Crystal; Space group; System; Method; Remark; Result
Sn4Sb3P; Pm; (110) surface; ML-DFT-r2SCAN; -; surface energy 0.37 J/m2
TiSi(001) contact to HgO2H2(0001) (P-3m1); -; -; ML-r2SCAN+rVV10 with HSE06 band edges; this method failed a lab check; electron barrier 0.02 eV